Estimates, from a fitted model

# ML-estimated fundamental gap [electron-volts]; ML-estimated volume per atom [Å³]; ML-estimated thermal conductivity [W/m·K]; ML-estimated formation enthalpy [eV/atom]
Cd0.01Mg0.99Se: 4.6 20.6 4.12 -1.5
La2CdCoS5: 1.4 22.0 1.18 -1.6
Pr2CrFeO6: 1.9 11.77 3.95 -3.0
La3Ag5Te2S3Cl4: 2.1 24.7 0.54 -1.5
B2CuO3F2: 3.9 9.75 6.5 -2.4
GePr2MgTe5: 1.0 30.2 0.70 -1.2
NdTlLi2S3: 2.3 22.4 1.10 -1.6
Sr2V3Ir5O18: 0.9 12.86 3.82 -1.8